HfRhNiAu in Pmmm / ML-DFT-r2SCAN / Im ε_inter at ħω = 0.5 eV: 3.1
RbBaTaNb4O9 in P4mm / ML-DFT-r2SCAN / Im ε_inter at ħω = 0.75 eV: 3.5
Sr2LaGa4 in Immm / ML-DFT-r2SCAN / E_coh per atom: 3.3 eV atom⁻¹
HfZrRhPd in F-43m / ML-DFT-r2SCAN / mass per unit volume: 11 g/cc
AlGaAs2(100) [zincblende (110)] on top of Ga2Te5(121) / ML-r²SCAN+rVV10 / minimum atom–atom distance between film and substrate: 2.4 Å
MgZr2Au2 in P4/mbm / ML-DFT-r2SCAN / Poisson ratio: 0.34
MnNiRh2 in P4/mmm / ML-DFT-r2SCAN / elastic anisotropy index Aᵁ: 0.9
Ca2Cu3Ir2B4 in Fmmm / ML-DFT-r2SCAN / Im ε_inter at ħω = 3 eV: 10
PtCuZnAl in F-43m / ML-DFT-r2SCAN / rms electron group velocity at E_F: 12 ×10⁵ m/s
DyAlH8C6Br7 in P3 / ML-r²SCAN+rVV10 / E_coh per atom: 4.3 eV atom⁻¹
La2Ru4IrB4 in Fmmm / ML-DFT-r2SCAN / v_l: 5.6 km/s
CsRbSnTe2Se in C2/m / ML-r²SCAN+rVV10 / elastic modulus (E): 14 GPa